gallium palladium silicide (Ga₂PdSi) [Amm2] / ML-DFT (r2SCAN) / modulus of elasticity in shear: 31.8 GPa
Cs₂SiN₂ [I4̄2d] / ML-hybrid DFT (HSE06) / predicted bandgap: 2.77 eV
scandium zinc chloride (Sc₂Zn₂Cl) [P4/nmm] / ML-r2SCAN+rVV10 / modulus of elasticity in shear: 34.5 GPa
Al₀.₆₈₇₅Ga₀.₃₁₂₅As₀.₈₇₅P₀.₁₂₅/InₓAl₁₋ₓAs (x = 0.1875) heterostructure, strained to GaAs (001) / ML-HSE06+SOC (remark: this method failed a lab check) / valence band offset E_v(Al₀.₆₈₇₅Ga₀.₃₁₂₅As₀.₈₇₅P₀.₁₂₅) − E_v(In₀.₁₈₇₅Al₀.₈₁₂₅As): -0.05 eV
silver bismuth gallium sulfide (AgBi₂GaS₅) [Cmc2₁], Ga-on-Bi antisite / ML-DD-RSH-CAM (remark: further charges may be stable) / acceptor ionization energy (0/-): 1.30 eV
magnesium cadmium arsenide (MgCd₂As₂) [P2₁/c] / ML-r2SCAN and r2SCAN+rVV10 / total (electronic + ionic) dielectric constant: 27.3
TiCoNiPt intermetallic [Pmmm] / ML-PBEsol+SOC / room-temperature resistivity: 14.5 micro-ohm cm
Ba₂GeS₃F₂ [Pnma] / ML-DFT (r2SCAN) (remark: without LO-TO splitting) / highest Γ-point phonon frequency: 446 1/cm
Si(111) contacted by Mn₅Ge₃ / ML-r2SCAN with HSE06 band edges (remark: this method failed a lab check) / electron barrier height: 0.42 eV
platinum tin hydride (Pt₂SnH₂) [I4/mmm] / ML-DFT (r2SCAN) (remark: without LO-TO splitting) / highest Γ-point phonon frequency: 1555 1/cm
niobium tin oxide (NbSn₂O₈) [Cm] / ML-hybrid DFT (HSE06) / predicted bandgap: 2.47 eV
GaN(101̄0) contacted by Sc₂Sb / ML-DFT (r2SCAN) / areal energy density of the interface: -1.17 J/m^2
Cu₂Al₂Se₃S [C2], P atom occupying a Se lattice site / ML-hybrid DFT (HSE06) (remark: further charges may be stable) / acceptor ionization energy (0/-): 0.64 eV
AlZn₂Co₃ intermetallic [P4/mmm], (101) surface plane / ML-DFT (r2SCAN) / vacuum work function: 4.33 eV
CaTi₂NbIn₅Ag₅ [Pm], (111) surface plane / ML-DFT (r2SCAN) / surface energy per unit area: 1.02 J/m^2
Y2Cu3 [Cmcm], (010) surface / ML-DFT (r2SCAN) / vacuum work function: 2.92 eV
barium nickel iron oxide (BaNiFeO₆) [P312] / ML-r2SCAN+U and HSE06 / total (electronic + ionic) dielectric constant: 14.7
Ru [Fm-3m], dilute Ag solute / ML-DFT (r2SCAN) / solution energy relative to the elemental solute: 1.78 eV
Li(110) on V-ended V3Si(001) (A15 structure) / ML-r2SCAN+rVV10 (remark: this method failed a lab check) / separation work: 2.07 J/m^2
LaCd(111) (Pm3̄m) contact on N(111) (Fd3̄m), coincidence cell 2 / ML-r2SCAN+rVV10 with HSE06 band edges (remark: this method failed a lab check) / electron barrier height: 2.73 eV
MnSbO4 [I41md] / ML-r2SCAN+U / B_0: 196 GPa
MgMn16Ni47C3 [I4/mmm] / ML-DFT (r2SCAN) / E_form: -0.14 eV atom⁻¹
calcium magnesium silicide (Ca₆Mg₂₁Si₂) [P4/nmm] / ML-DFT (r2SCAN) / bare plasma frequency ω_pl: 3.53 eV
In3AsO7 [P21/m], (001) surface, from the bulk band edges / ML-hybrid DFT (HSE06) / ionization energy: 8.30 eV
CuPd(110)/LiF(110) (rock salt structure) / ML-r2SCAN+rVV10 (remark: this method failed a lab check) / separation work: 0.64 J/m^2
CsAl(SO₄)₂ [P3̄m1] / ML-hybrid DFT (HSE06) / predicted bandgap: 7.57 eV
AgCuHgGeTe₄ [I4̄] / ML-DFT (r2SCAN) / modulus of elasticity in shear: 17.8 GPa
Mo₃Be/a-ZrO₂ interface / ML-DFT (r2SCAN) (remark: a learned potential made the glass) / work of separation W_sep without relaxation: 2.97 J/m^2
RbTmS2 [Pc], (011) surface, from the bulk band edges / ML-hybrid DFT (HSE06) (remark: 4f levels left out) / ionization energy: 4.90 eV
cesium silver sulfide (CsAgS) [Pnma], (010) surface plane / ML-DFT (r2SCAN) / ionization energy: 4.12 eV
KNa2Sm3SiGe2O12 [P-1] / ML-DFT (r2SCAN) (remark: 4f levels left out) / predicted bandgap: 4.61 eV
Sr6Pd5O15 [C2], N on O's site / ML-r2SCAN with HSE06 band edges (remark: further charges may be stable) / ε(+/0) − E_v: 0.27 eV